Estimated by a model fitted to DFT

[surrogate r2SCAN+rVV10] ThP(100)/Pd4Se(001) stack: interface separation energy = 3.17 J/m²
[surrogate r2SCAN+rVV10] Gd2Ti2O7(110)/ScTaO4(110) stack: interface separation energy = 1.57 J/m²
[surrogate r2SCAN+rVV10] hexagonal Co(0001)/HoRh(111) stack: interface separation energy = 3.53 J/m²
[surrogate r2SCAN+rVV10] MgS(100)/Cu2O(111) stack: interface separation energy = 1.06 J/m²